These calculated values have been blurred a little, so none is exact.

Our approximate r²SCAN estimate of the segregation energy relative to bulk silicon for the Ge/Si(110) heterostructure with an interfacial Ge or Si atom replaced by C (0.8×10¹⁴ per cm²) is about -0.05 eV.
In approximate r²SCAN, the strongest segregation energy associated with the Ta(Ag) alloy at 400 K is -0.28 eV.
Using approximate HSE, we find that the binding energy E_b (positive if bound) for neutral defects for a H–Sb defect pair (H(i)–Sb(Ge)) in α-Ge is about 1.6 eV.
In this work, the binding energy E_b (positive if bound) for neutral defects for a Sn–Si defect pair (Sn(In)–Si(In)) in CuAu-I ordered InGaAs2 (P-4m2, an ordered alloy) at the approximate HSE level is about -0.22 eV.
Note that the approximate r²SCAN metastable transition level ε(2+/1+) measured from the VBM for a Ga–Ga defect pair (Ga(Sn)–Ga(Sn)) in α-SnO is about 0.45 eV.
For reference, the approximate HSE binding energy E_b (positive if bound) for neutral defects for a N–Cd defect pair (N(P)–Cd(In)) in zincblende InP is about 0.02 eV.
Density functional theory with approximate HSE puts the transition level ε(5+/2+) measured down from the CBM for C on O's site next to Sn on In's site in bixbyite In2O3 (Ia-3) (remark: C_O–Sn_In(+5) may not be converged) at 0.3 eV.
The value we adopt for the approximate r2SCAN+rVV10 ideal work of separation (unrelaxed) of 1L PdSe2 on a Pb (110) electrode is about 0.43 J m⁻².
The value we adopt for the approximate HSE transition level ε(2-/3-) measured down from the CBM of a magnesium divacancy (V(Mg)–V(Mg)) in MgO (Fm-3m) is 4.55 eV.
For diffusion of interstitial Ta in rutile GeO2 (charge state +5) (remark: r2SCAN's barrier changed by -0.85 eV from the smaller supercell to the larger, so it may not be converged in the cell's size; In r2SCAN a form with the displaced host atom further from the guest, or the host further rearranged, lies up to 0.8 eV below the lowest compact form), we find the approximate HSE 3D migration energy barrier E_m to be 1.87 eV.
Within approximate r2SCAN with HSE06 band edges, the Schottky barrier to the valence band for Si (111) with an Er3Si5 overlayer, with segregated Ga (remark: this method failed its lab check; 4f levels left out) comes to 0.8 eV.
Entry for Al migration by the interstitial mechanism in GeO2 (P3121, α-quartz, charge +1): approximate HSE 3D migration energy barrier E_m = about 2.59 eV.
The value we adopt for the approximate HSE binding energy E_b (positive if bound) for neutral defects of Ba on Hf's site next to C on O's site in monoclinic HfO2 (P21/c) (remark: the host may rearrange around Ba_Hf(0)) is about 4.8 eV.
For the junction between Al0.375In0.625As and In0.8125Al0.1875As0.9375Sb0.0625, strained to In0.0625Ga0.9375Sb (001), the approximate HSE06 + spin-orbit coupling conduction band offset of In0.8125Al0.1875As0.9375Sb0.0625 with respect to In0.625Al0.375As is -0.1 eV.
The short answer is that the approximate r2SCAN+rVV10 with HSE06 band edges conduction band offset of GeTe with respect to Si3N4 for the cubic GeTe (100)/hexagonal Si3N4 (10-10) heterojunction is about -3.52 eV.
